* monolayer GeSe/AuIn2(111): ML-r²SCAN+rVV10 work of separation without relaxation 0.6 J m⁻²
* Zr2Mn4As4PtO22 (P3m1): ML-r²SCAN+U CBM effective mass 3 m_e
* In0.5Al0.5As0.75Sb0.25/InAsP (P content 18.75%) heterojunction on InP0.875Sb0.125(001): ML-HSE06+SOC (remark: this method failed a lab check) valence band step from InAs0.8125P0.1875 to In0.5Al0.5As0.75Sb0.25 0.0 eV
* amorphous Si₃₀.₈Al₂.₁La₁.₇O₆₁.₅N₃.₉: ML-DFT-HSE06 (remark: a learned potential made the glass) predicted electronic band gap taking tail states into account 5.2 eV
* RuPd4Fe5 (P4/mmm), (001) surface plane: ML-DFT-r2SCAN surface formation energy 1.8 J m⁻²
* Nb3CrO2 (Pmn21): ML-DFT-PBEsol ΔEf -1.3 eV atom⁻¹
* Na2NiMn2O6 (R-3m): ML-r²SCAN+U and HSE06 high-frequency dielectric constant ε∞ 4.5
* a-Si9S83Te8: ML-r²SCAN with HSE06's shift (remark: a learned potential made the glass; this method failed a lab check) predicted Tauc-plot optical bandgap 1.8 eV
* CaCuScSe3 (P21/m): ML-DFT-r2SCAN predicted band-gap energy 0.6 eV
* amorphous 29.9Al2O3-61.1SiO2-9B2O3 (mol%): ML-r²SCAN with HSE06's shift (remark: a learned potential made the glass; this method failed a lab check) predicted Tauc-plot optical bandgap 6.5 eV
* ThPtSi3 (I4mm): ML-DFT-r2SCAN plasma energy 4.3 eV
* crystalline Zr3WC4/amorphous ZrO2, interfacial oxygen 4.5 nm⁻²: ML-DFT-r2SCAN (remark: a learned potential made the glass) ideal work of separation with unrelaxed surfaces 3.7 J m⁻²
* AuSiNS (P21/m): ML-DFT-PBEsol ΔEf -0.5 eV atom⁻¹
* amorphous Si59Sr32Ta9 oxynitride with 35% N: ML-DFT-r2SCAN (remark: a learned potential made the glass) predicted electronic band gap taking tail states into account 3.0 eV
* NaCsO (I4/mmm): ML-r²SCAN, quasi-harmonic to first order mean linear thermal expansion coefficient at 300 K from r2SCAN 30 ppm/°C
* amorphous Si25Te75: ML-r²SCAN+D3 (remark: a learned potential made the glass) energy of formation 0.0 eV atom⁻¹